Estimated by a model fitted to DFT

estimated r2SCAN+rVV10 predicts that hexagonal LiNbO2 (0001) grown on rhombohedral B6P (01-12) has a work of separation of 0.8 J/m2.
estimated r2SCAN+rVV10 gives cubic Be2C (111) grown on rhombohedral B6P (0001) a work of separation of 1.9 J/m2.
estimated r2SCAN+rVV10 predicts that B-terminated MgB2 (0001) covered by Ni (001) (remark: this method has passed no lab check, and failed one on pairs that react) has a work of separation of 5.3 J/m2.
estimated r2SCAN+rVV10 predicts that hexagonal WC (10-10) grown on hexagonal Lu (0001) has a work of separation of 4.6 J/m2.
estimated r2SCAN+rVV10 gives Ga(010) on MoB2(01−12) (rhombohedral MoB2 structure) (remark: this method has passed no lab check, and failed one on pairs that react) a work of separation of 2.7 J/m2.
estimated r2SCAN+rVV10 predicts that cubic PrPt2 (111) grown on rhombohedral InSe (0001) (remark: this method failed a lab check: work of separation) has a work of separation of 1.4 J/m2.
estimated r2SCAN+rVV10 gives cubic NdN (100) grown on hexagonal AlN (10-10) a work of separation of 1.4 J/m2.
estimated r2SCAN+rVV10 gives hexagonal Ru (0001) grown on cubic Na (111) a work of separation of 1.6 J/m2.
estimated r2SCAN+rVV10 gives P-6m2 WC(10-11) on R-3m As(0001) a work of separation of 2.1 J/m2.
estimated r2SCAN+rVV10 gives Pm-3m LiTl(100) on I4/mcm CuAl2(110) a work of separation of 1.5 J/m2.
estimated r2SCAN+rVV10 predicts that I4/mmm VNi3(001) on I4/mmm NbPd3(001) has a work of separation of 5.1 J/m2.
estimated r2SCAN+rVV10 gives orthorhombic CaAg (001) grown on cubic BP (111)B (remark: this method failed a lab check: work of separation) a work of separation of 2.2 J/m2.
estimated r2SCAN+rVV10 predicts that hexagonal WB2 (10-12) grown on cubic TiC (100) has a work of separation of 2.5 J/m2.
estimated r2SCAN+rVV10 predicts that cubic BaSnO3 (110) grown on tetragonal Pr2O2Te (103) has a work of separation of 1.5 J/m2.
estimated r2SCAN+rVV10 gives Pm-3m VTc(100) on I4/mcm Ta2Ni(101) a work of separation of 5.7 J/m2.
estimated r2SCAN+rVV10 predicts that I41/amd NbBO4(110) on P42/mnm MgF2(101) has a work of separation of 1.3 J/m2.
estimated r2SCAN+rVV10 predicts that Fm-3m Li2S(111) on R-3m TlErS2(0001) has a work of separation of 0.2 J/m2.
estimated r2SCAN+rVV10 gives Fm-3m InTe(100) on P2/c InNbO4(110) (remark: this method failed a lab check: work of separation) a work of separation of 0.7 J/m2.
estimated r2SCAN+rVV10 predicts that cubic ThN (100) grown on cubic TlCl (110) (remark: this method failed a lab check: work of separation) has a work of separation of 1.1 J/m2.
estimated r2SCAN+rVV10 predicts that hexagonal MgB2 (0001) grown on rhombohedral RbSmO2 (10-14) (remark: this method failed a lab check: work of separation) has a work of separation of 1.3 J/m2.
estimated r2SCAN+rVV10 predicts that cubic Nb (100) grown on orthorhombic Pb3O4 (100) (remark: this method failed a lab check: work of separation) has a work of separation of 4 J/m2.
estimated r2SCAN+rVV10 gives rhombohedral ZnGeO3 (0001) grown on orthorhombic Si2N2O (010) a work of separation of 2.3 J/m2.
estimated r2SCAN+rVV10 gives tetragonal In (110) grown on cubic Al (111) a work of separation of 1.2 J/m2.
estimated r2SCAN+rVV10 gives cubic FeSi (100) grown on cubic Ag2O (100) a work of separation of 3.1 J/m2.
estimated r2SCAN+rVV10 gives Li(110) on LiYF4(112) (scheelite structure) (remark: this method failed a lab check: a work of adhesion's change between two substrates) a work of separation of 0.8 J/m2.
estimated r2SCAN+rVV10 predicts that monoclinic Cu6Sn5 (110) grown on cubic CuBr (100) (remark: this method failed a lab check: work of separation) has a work of separation of 0.9 J/m2.
estimated r2SCAN+rVV10 predicts that cubic Mo (100) grown on monoclinic Co2Al9 (101) has a work of separation of 4.5 J/m2.
estimated r2SCAN+rVV10 gives cubic InTe (110) grown on rhombohedral PtCoO2 (01-12) a work of separation of 1.3 J/m2.
estimated r2SCAN+rVV10 predicts that orthorhombic WTe2 (001) grown on rhombohedral Ti5Al2C3 (0001) has a work of separation of 2.1 J/m2.
estimated r2SCAN+rVV10 predicts that cubic CsHgF3 (100) grown on cubic GaN (111)A has a work of separation of 2.3 J/m2.
estimated r2SCAN+rVV10 predicts that P42/n Nb3Si(100) on P4/mmm MnGa(001) has a work of separation of 3.9 J/m2.
estimated r2SCAN+rVV10 predicts that cubic Fe3Si (110) grown on hexagonal ThIr5 (10-10) has a work of separation of 4.4 J/m2.